bilayer LiSnPO3F(OH) by ML-r2SCAN+rVV10 (remark: this method failed a lab check) → W_sep 0.539 J/m²
bilayer HfSiTe by ML-r2SCAN+rVV10 (remark: this method failed a lab check) → W_sep 0.442 J/m²
bilayer NiAl2Se4 by ML-r2SCAN+rVV10 (remark: this method failed a lab check) → W_sep 0.261 J/m²
bilayer Zr2PTe2 by ML-r2SCAN+rVV10 (remark: this method failed a lab check) → W_sep 0.361 J/m²
bilayer LiClO3 by ML-r2SCAN+rVV10 (remark: this method failed a lab check) → W_sep 0.254 J/m²
bilayer NbGeS by ML-r2SCAN+rVV10 (remark: this method failed a lab check) → W_sep 0.429 J/m²
bilayer FeC2N2S2 by ML-r2SCAN+rVV10 (remark: this method failed a lab check) → W_sep 0.217 J/m²
bilayer Mn2CS2 by ML-r2SCAN+rVV10 (remark: this method failed a lab check) → W_sep 0.342 J/m²
bilayer Zn3In2S6 by ML-r2SCAN+rVV10 (remark: this method failed a lab check) → W_sep 0.501 J/m²
bilayer InTe by ML-r2SCAN+rVV10 (remark: this method failed a lab check) → W_sep 0.229 J/m²
bilayer BaB2Se6 by ML-r2SCAN+rVV10 (remark: this method failed a lab check) → W_sep 0.351 J/m²
bilayer Bi2Se3 by ML-r2SCAN+rVV10 (remark: this method failed a lab check) → W_sep 0.287 J/m²